Machine-learning estimates, not calculations

We ran ML-HSE06 on a Mg substitutional paired with an Au substitutional in cubic diamond (C) and found that its complex binding energy for Au_C^{0} + Mg_C^{0} ⇌ (Au_C–Mg_C)^{0} (energy cost of separating the pair) is 6.73 eV.